Surrogate-model predictions for possibly hypothetical materials (not simulated directly).

Formula & Symmetry & System & Functional & Remark & Result \\
\hline
RhGe2 (102) surface & I4/mcm & - & ML-r²SCAN & - & E_vac − EF 4.59 eV \\
ZrZn2/Si(111) Schottky contact & - & - & ML-r2SCAN with HSE06 band edges & this method failed a lab check & electron Schottky barrier 0.32 eV \\
Ca3YN3 & P4/mmm & N interstitial & ML-HSE06 & further charges may be stable & transition level ε(0/−1) measured from the VBM 0.83 eV \\
TlHP2O6 & P4/m & - & ML-r2SCANh & - & predicted bandgap 5.44 eV \\
CsAgIn2O4 & P63/mmc & - & ML-r²SCAN & without LO-TO splitting & top zone-centre optical mode 610 cm-1 \\
Sr3Zr4Sn(AsO4)8 & Cm & - & ML-r²SCAN & - & predicted bandgap 3.98 eV \\
Si3Zr on amorphous HfO2 & - & - & ML-r²SCAN & a learned potential made the glass; this method failed a lab check & effective metal work function 3.75 eV \\
CaGeO4 & Cmcm & - & ML-HSE06 & - & predicted bandgap 4.27 eV \\
GaAs0.5625Sb0.4375/Hg0.125Cd0.3125Mg0.5625Se on In0.77Ga0.23P(110) & - & - & ML-HSE06 + spin-orbit coupling & this method failed a lab check & conduction-band edge of Hg0.125Cd0.3125Mg0.5625Se above that of GaAs0.5625Sb0.4375 -0.22 eV \\
CaMg2Po3 & Immm & at 300 K & ML-r²SCAN & - & monoisotopic lattice thermal conductivity 1.63 W/(m·K) \\
Ca2As3PH8O12 & P-1 & - & ML-HSE06+D3 & - & predicted bandgap 6.14 eV \\
Fm-3m TbTe(100) on I4/mmm Na2HgO2(001) & - & - & ML-r2SCAN+rVV10 with HSE06 band edges & this method failed a lab check; 4f levels left out & electron Schottky barrier 0.95 eV \\
SrCaMgSbP & Cmc21 & - & ML-r2SCAN+rVV10 & - & electron band mass 0.36 m_0 \\
Hf2TcOs & Fm-3m & Hf diffusion via vacancies, path: the easiest & ML-r2SCAN on a learned potential's paths & - & E_mig 2.13 eV \\
ZnB2S4 & I-4 & - & ML-G0W0 with spin-orbit coupling & - & predicted bandgap 4.11 eV \\
amorphous Sc0.9Si0.1O1.55 in contact with SiGe & - & - & ML-r2SCAN with hybrid band edges & a learned potential made the glass; this method failed a lab check & conduction-band edge of Sc0.9Si0.1O1.55 above that of SiGe 2.18 eV \\
ThSiS4 & I-42d & - & ML-HSE06+D3 & without LO-TO splitting & top zone-centre optical mode 570 cm-1 \\
HoMn2Pt9 & P4/mmm & - & ML-r²SCAN & - & plasma frequency ωp 4.41 eV \\
In3MnCo2 & Fd-3m & - & ML-r²SCAN & - & shear modulus of elasticity 47.2 GPa \\
PtOF2 & Cmc21 & - & ML-r²SCAN & without LO-TO splitting & top zone-centre optical mode 750 cm-1 \\
Ga12H10In2S16 & P-1 & - & ML-r2SCAN+rVV10 & - & hole mass 3.3 m_0 \\
KEu2I5 & P21/c & - & ML-r2SCAN+rVV10 & - & electron band mass 1.33 m_0 \\
SrMg2N2 & P-3m1 & Sc-for-N substitution & ML-r2SCAN with HSE06 band edges & further charges may be stable & transition level ε(0/−1) measured from the VBM 2.45 eV \\
GaTa3N6 & Cmc21 & - & ML-r²SCAN & - & hole mass 1.29 m_0 \\
monoclinic ZrS3(001) on top of rhombohedral YOF(0001) & - & - & ML-r2SCAN+rVV10 with HSE06 band edges & - & valence-band edge of ZrS3 above that of YOF 0.60 eV \\
La0.5Y0.5ScO3/PbHfO3 on BaSn0.25Ti0.75O3(001) & - & - & an ML model of a dielectric-dependent hybrid + spin-orbit coupling & this method failed a lab check & conduction-band edge of PbHfO3 above that of La0.5Y0.5ScO3 -2.35 eV \\
MgBe7Ga12Te17S3 & F-43m & - & ML-G0W0 with spin-orbit coupling & - & predicted bandgap 1.61 eV \\
interface of AlxGa1−xN (x = 0.9375) with InxGa1−xN (x = 0.25) grown on AlN(0001) & - & - & ML-HSE06 + spin-orbit coupling & this method failed a lab check & conduction-band edge of In0.25Ga0.75N above that of Al0.9375Ga0.0625N -1.58 eV \\
ordered In0.75Ga0.25As (210) surface & P-43m & from the bulk band edges & ML-HSE06 & - & ionisation energy 4.98 eV \\
Cd(0001) on InTaO4(010) (wolframite structure) & - & - & ML-r2SCAN+rVV10 & this method failed a lab check & work of separation W_sep 0.77 J m⁻² \\
amorphous 39.3Al2O3·24.6Y2O3·36.1HfO2 & - & - & ML-r2SCAN+rVV10 & a learned potential made the glass & formation energy E_f -3.55 eV atom⁻¹ \\
SrSc4Nb4Sb2Pt7 & C2 & - & ML-r²SCAN & - & bulk modulus K 136 GPa \\